Q: What does ML-r²SCAN+rVV10 with HSE06 band edges give for SnO(001) [P4/nmm] contacted by MgAg(110) [Pm-3m] (remark: this method failed a lab check)?
A: The n-type Schottky barrier is -0.26 eV.

Task: estimate the ML-r²SCAN+rVV10 with HSE06 band edges result for HfS₃(001) [P2₁/m] contacted by Ti₂AlC(0001) [P6₃/mmc] (remark: this method failed a lab check).
Answer: n-type Schottky barrier -0.05 eV

Q: What does ML-r²SCAN+rVV10 with HSE06 band edges give for LaAlO₃(110) [Pm-3m] contacted by Re(0001) [P6₃/mmc] (remark: this method failed a lab check)?
A: The n-type Schottky barrier is 0.97 eV.

Q: What does ML-r²SCAN+rVV10 with HSE06 band edges give for Pm-3m MgAu(100) on P-3m1 Pr2O2S(0001) (remark: this method failed a lab check; 4f levels left out)?
A: The n-type Schottky barrier is 0.88 eV.

Task: estimate the ML-r²SCAN+rVV10 with HSE06 band edges result for ZnS(110) [F-43m] contacted by Ir₂P(111) [Fm-3m], lattice match 2 (remark: this method failed a lab check).
Answer: n-type Schottky barrier 1.60 eV

Q: What does ML-r²SCAN+rVV10 with HSE06 band edges give for Pm-3m LaPd3(100) on P-3m1 Ag2BaSe2(10-11) (remark: this method failed a lab check)?
A: The n-type Schottky barrier is 0.28 eV.

Task: estimate the ML-r²SCAN+rVV10 with HSE06 band edges result for I4/mcm CuAl2(110) on I41/a BaAu2O4(110) (remark: this method failed a lab check).
Answer: n-type Schottky barrier 0.98 eV

Q: What does ML-r²SCAN+rVV10 with HSE06 band edges give for SrCaSi(001) [Pnma] contacted by MnBi(10-11) [P6₃/mmc] (remark: this method failed a lab check)?
A: The n-type Schottky barrier is 0.46 eV.

Q: What does ML-r²SCAN+rVV10 with HSE06 band edges give for Cu₂S(101) [P4₃2₁2] contacted by Os(10-10) [P6₃/mmc] (remark: this method failed a lab check)?
A: The n-type Schottky barrier is 0.68 eV.

Task: estimate the ML-r²SCAN+rVV10 with HSE06 band edges result for Pm-3m ThTe(111) on Fd-3m MgAl2O4(100), fit 2 (remark: this method failed a lab check).
Answer: n-type Schottky barrier 2.21 eV

Q: What does ML-r²SCAN+rVV10 with HSE06 band edges give for Bi₂SiO₅(100) [Cmc2₁] contacted by Co₂MnSi(110) [Fm-3m], lattice match 3 (remark: this method failed a lab check)?
A: The n-type Schottky barrier is 1.21 eV.

Task: estimate the ML-r²SCAN+rVV10 with HSE06 band edges result for CaAgAs(10-10) [P-62m] contacted by Zr₅Si₃(10-10) [P6₃/mcm] (remark: this method failed a lab check).
Answer: n-type Schottky barrier -0.01 eV

Task: estimate the ML-r²SCAN+rVV10 with HSE06 band edges result for SiO₂(100) [I-42d] contacted by TaP(001) [I4₁md] (remark: this method failed a lab check).
Answer: n-type Schottky barrier 2.88 eV

Task: estimate the ML-r²SCAN+rVV10 with HSE06 band edges result for CaHBr(001) [P4/nmm] contacted by LiGa(100) [Fd-3m] (remark: this method failed a lab check).
Answer: n-type Schottky barrier 0.98 eV

Q: What does ML-r²SCAN+rVV10 with HSE06 band edges give for ZnSb(010) [Pbca] contacted by Co(110) [Fm-3m] (remark: this method failed a lab check)?
A: The n-type Schottky barrier is 0.57 eV.

Q: What does ML-r²SCAN+rVV10 with HSE06 band edges give for MgF₂(100) [P4₂/mnm] contacted by PrCd(110) [Pm-3m] (remark: this method failed a lab check; 4f levels left out)?
A: The n-type Schottky barrier is 1.91 eV.